Surrogate-model predictions

When TiW (111) [bcc (111)] deposited on Th2N2Te (103) is calculated with ML-estimated r2SCAN+rVV10 (remark: this method failed a lab check: work of separation), the work of separation W_sep is 2.05 J/m2.
We ran ML-estimated r2SCAN+rVV10 on yttrium scandate (100) deposited on neodymium scandate (100) and found that its work of separation W_sep is 3.11 J/m2.
When P63/mmc AlTi4N3(0001) on P21/c Sr2B2O5(101) is calculated with ML-estimated r2SCAN+rVV10 (remark: this method failed a lab check: work of separation), the work of separation W_sep is 0.62 J/m2.
We ran ML-estimated r2SCAN+rVV10 on rubidium oxide (100) deposited on RuGe (100) and found that its work of separation W_sep is 0.63 J/m2.
We ran ML-estimated r2SCAN+rVV10 on P4/nmm CuMnAs(100) on P63/mmc PdTe(10-11) and found that its work of separation W_sep is 1.71 J/m2.
We ran ML-estimated r2SCAN+rVV10 on aluminum antimonide (110) deposited on magnesium hydride (110) and found that its work of separation W_sep is 0.89 J/m2.
We ran ML-estimated r2SCAN+rVV10 on RbTmO2 (0001) deposited on copper indium diselenide (103) and found that its work of separation W_sep is 0.44 J/m2.
When HoTl (110) deposited on yttrium phosphide (100) is calculated with ML-estimated r2SCAN+rVV10, the work of separation W_sep is 1.31 J/m2.